At the ML-DFT (r2SCAN) level, RhGeTe (P1) shows a mean phonon frequency of 167 cm-1.
At the ML-DFT (r2SCAN) level, Mn6Ni16As7 (Fm-3m) shows a states at Fermi level of 0.414 per eV per atom.
According to ML-DFT (r2SCAN), Bi₃CuBa (I4mm) has a reflectance (633 nm) of 57.8 %.
According to ML-DFT (r2SCAN), HfMg₂B₆ (R-3m) has an interband ε2 (2 eV) of 9.1.
According to ML-DFT (r2SCAN), Ca2Zr3O8 (C2/m) has a Debye temperature of the mean phonon frequency of 657 K.
According to ML-hybrid DFT (HSE06), KSnSb (R3m) has a predicted band gap with spin-orbit coupling of 0.64 eV.
At the ML-DFT (r2SCAN) level, CoV₉B₃P₃ (Cmmm) shows a mean sound speed of 5.45 km/s.
At the ML-DFT (r2SCAN) level, La2RuGa2 (Ibam) shows a daylight through a 10 nm film of 23.6 %.